Values estimated by a neural network for materials that may not exist.

At the ML-r2SCAN+U level, PbFeSn2F8 in P-1 shows a S-wave velocity VS of 1.71 km s⁻¹.

According to ML-r2SCAN+rVV10, C15H24I2SnN24O8 in R3 has a S-wave velocity VS of 1.61 km s⁻¹.

According to ML-r2SCAN, Hf3SiC in Cmcm has a S-wave velocity VS of 3.06 km s⁻¹.

At the ML-r2SCAN level, Sc3Pd4Rh in P4/mmm shows a S-wave velocity VS of 2.20 km s⁻¹.